Surrogate-model predictions

1. α-Al$_{2}$O$_{3}$, pair made of Al-site W and an O vacancy (W$_\text{Al}$–V$_\text{O}$): surrogate HSE06 hybrid DFT (remark: shallow levels aren't counted) ε(2-/3-) − E$_{v}$ 7.45 eV
2. cubic Y2O3 (Ia-3), I on O's site next to interstitial Y: surrogate HSE06 hybrid DFT binding energy (> 0 is attractive) for I$_\text{O}^{•}$ + Y$_\text{i}^{•}$ → (I$_\text{O}$–Y$_\text{i}$)$^{••}$ 0.61 eV
3. wurtzite AlN (P63mc), Br on N's site next to S on N's site: surrogate HSE06 hybrid DFT binding energy (> 0 is attractive) for Br$_\text{N}^{×}$ + S$_\text{N}^{•}$ → (Br$_\text{N}$–S$_\text{N}$)$^{•}$ 0.12 eV
4. GaAs, pair made of Ga-site B and Ga-site Re (B$_\text{Ga}$–Re$_\text{Ga}$): estimated HSE06 hybrid DFT binding energy (> 0 is attractive) for B$_\text{Ga}^{×}$ + Re$_\text{Ga}$′ → (B$_\text{Ga}$–Re$_\text{Ga}$)′ 0.02 eV
5. rhombohedral LaAlO$_{3}$ (R$\bar{3}$c), pair made of O-site S and a La vacancy (S$_\text{O}$–V$_\text{La}$): ML-HSE06 hybrid DFT (remark: shallow levels aren't counted) ε(3+/+) − E$_{v}$ 1.39 eV
6. InGaZnO$_{4}$ (P2/m, #10), complex formed by Sr substituting for Ga and B substituting for Zn, ordered alloy structure: estimated HSE06 hybrid DFT (remark: shallow levels aren't counted) ε(+/0) − E$_{v}$ 0.64 eV
7. 4H-SiC, pair made of C-site Mg and a Si antisite on the C site (Mg$_\text{C}$–Si$_\text{C}$): surrogate HSE06 hybrid DFT binding energy (> 0 is attractive) for Mg$_\text{C}^{••}$ + Si$_\text{C}^{×}$ → (Mg$_\text{C}$–Si$_\text{C}$)$^{••}$ 1.09 eV
8. GaSb, vacancy-mediated Zr diffusion on the Ga sublattice, neutral: ML-predicted r2SCAN meta-GGA migration barrier 1.77 eV
9. ZnSe, pair made of Zn-site Be and Zn-site Sr (Be$_\text{Zn}$–Sr$_\text{Zn}$): ML-predicted HSE06 hybrid DFT binding energy (> 0 is attractive) for Fermi energy at the conduction band edge 0.24 eV
10. monoclinic ZrO$_{2}$ (P2$_{1}$/c), pair made of Zr-site Si and Zr-site Zn (Si$_\text{Zr}$–Zn$_\text{Zr}$): ML-predicted HSE06 hybrid DFT (remark: shallow levels aren't counted) ε(+/0) − E$_{v}$ 0.71 eV
11. anatase TiO2 (I41/amd), Ge on Ti's site next to a vacancy of Ti: ML-predicted HSE06 hybrid DFT binding energy (> 0 is attractive) for neutral defects 0.33 eV
12. monoclinic HfO2 (P21/c), Si on O's site next to Y on Hf's site: ML-predicted HSE06 hybrid DFT binding energy (> 0 is attractive) for Si$_\text{O}^{•}$ + Y$_\text{Hf}$′ → (Si$_\text{O}$–Y$_\text{Hf}$)$^{×}$ 0.65 eV
13. GaN, pair made of a N vacancy and Li in an interstitial position (V$_\text{N}$–Li$_\text{i}$): estimated HSE06 hybrid DFT binding energy (> 0 is attractive) for Fermi energy at mid-gap -0.19 eV
14. Si, pair made of substitutional P and Co in an interstitial position (P$_\text{Si}$–Co$_\text{i}$): estimated HSE06 hybrid DFT binding energy (> 0 is attractive) for Fermi energy at the valence band edge -0.53 eV
15. SiO2 (P3221), As migration by the vacancy mechanism, α-quartz, on O's site, paired with a vacancy of O, charge -1: ML-predicted r2SCAN meta-GGA migration barrier 4.59 eV
16. cubic C (Fd$\bar{3}$m), pair made of substitutional Mg and Cu in an interstitial position (Mg$_\text{C}$–Cu$_\text{i}$): ML-estimated HSE06 hybrid DFT (remark: shallow levels aren't counted) ε(+/0) − E$_{v}$ 1.49 eV
17. hexagonal La2O3 (P-3m1), Ge on La's site next to N on O's site: estimated HSE06 hybrid DFT (remark: shallow levels aren't counted) ε(5+/4+) − E$_{v}$ 1.52 eV
18. β-Ga$_{2}$O$_{3}$ (C2/m), pair made of O-site C and a native O interstitial (C$_\text{O}$–O$_\text{i}$): estimated HSE06 hybrid DFT binding energy (> 0 is attractive) for C$_\text{O}^{••••}$ + O$_\text{i}^{×}$ → (C$_\text{O}$–O$_\text{i}$)$^{••••}$ 2.53 eV
19. 2H-WS$_{2}$ (P6$_{3}$/mmc), pair made of S-site Br and Mn in an interstitial position (Br$_\text{S}$–Mn$_\text{i}$): ML-predicted HSE06 hybrid DFT binding energy (> 0 is attractive) for Br$_\text{S}^{•}$ + Mn$_\text{i}^{••}$ → (Br$_\text{S}$–Mn$_\text{i}$)$^{•••}$ -1.09 eV
20. cassiterite (SnO$_{2}$), pair made of O-site C and an O vacancy (C$_\text{O}$–V$_\text{O}$): surrogate HSE06 hybrid DFT (remark: shallow levels aren't counted) ε(4+/2+) − E$_{v}$ 1.63 eV
21. zinc-blende Si$_{0.5}$Ge$_{0.5}$, pair made of Ge-site Be and Si-site Sb (Be$_\text{Ge}$–Sb$_\text{Si}$), ordered alloy phase: ML-HSE06 hybrid DFT binding energy (> 0 is attractive) for Be$_\text{Ge}$′′ + Sb$_\text{Si}^{•}$ → (Be$_\text{Ge}$–Sb$_\text{Si}$)′ 1.02 eV
22. Cu2O (Pn-3m), Ga on Cu's site next to Zn on Cu's site: estimated HSE06 hybrid DFT (remark: shallow levels aren't counted) ε(+/0) − E$_{v}$ 1.61 eV
23. MgO, pair made of Mg-site La and Mg-site Ti (La$_\text{Mg}$–Ti$_\text{Mg}$): ML-predicted HSE06 hybrid DFT (remark: shallow levels aren't counted) ε(3+/2+) − E$_{v}$ 2.68 eV
24. InP, pair made of P-site F and P-site Se (F$_\text{P}$–Se$_\text{P}$): surrogate HSE06 hybrid DFT binding energy (> 0 is attractive) for F$_\text{P}^{×}$ + Se$_\text{P}^{•}$ → (F$_\text{P}$–Se$_\text{P}$)$^{•}$ 0.48 eV
25. GeO2 (P42/mnm), Ca migration by the vacancy mechanism, rutile, on Ge's site, paired with a vacancy of Ge, charge -6: ML-estimated r2SCAN meta-GGA migration barrier 2.52 eV
26. tetragonal ZrSiO$_{4}$ (I4$_{1}$/amd), pair made of Si-site Mn and O-site S (Mn$_\text{Si}$–S$_\text{O}$): surrogate HSE06 hybrid DFT (remark: shallow levels aren't counted) ε(2+/+) − E$_{v}$ 1.92 eV
27. wurtzite BeO, Sb diffusing interstitially, -1 charge state: ML-predicted r2SCAN meta-GGA migration barrier 1.46 eV
28. zinc-blende ZnS, Pt diffusing interstitially, +1 charge state: surrogate r2SCAN meta-GGA migration barrier 0.48 eV
29. BN (F-43m), Ca on B's site next to interstitial vanadium (V, which isn't a vacancy): ML-predicted HSE06 hybrid DFT binding energy (> 0 is attractive) for Ca$_\text{B}$′ + vanadium$_\text{i}^{•}$ → (Ca$_\text{B}$–vanadium$_\text{i}$)$^{×}$ 1.77 eV
30. HfZrO4 (Pc), S on O's site next to interstitial O, an ordered alloy: ML-HSE06 hybrid DFT (remark: shallow levels aren't counted) E$_{c}$ − ε(2+/0) 3.02 eV
31. c-In$_{2}$O$_{3}$, pair made of O-site Ga and an In vacancy (Ga$_\text{O}$–V$_\text{In}$): ML-HSE06 hybrid DFT binding energy (> 0 is attractive) for Ga$_\text{O}^{•}$ + V$_\text{In}$′ → (Ga$_\text{O}$–V$_\text{In}$)$^{×}$ 5.77 eV
32. GaP, pair made of P-site S and Ga-site Sr (S$_\text{P}$–Sr$_\text{Ga}$): ML-estimated HSE06 hybrid DFT binding energy (> 0 is attractive) for neutral defects 2.81 eV